Estimates for ideal, clean interfaces

compound  theory  work of separation per unit area [J/m²]
cubic LaPt2(100) deposited on orthorhombic CoB(110)  ML-estimated r2SCAN+rVV10  3.13
hexagonal YB2(11-20) deposited on tetragonal Hf5Te4(110)  ML-estimated r2SCAN+rVV10  1.72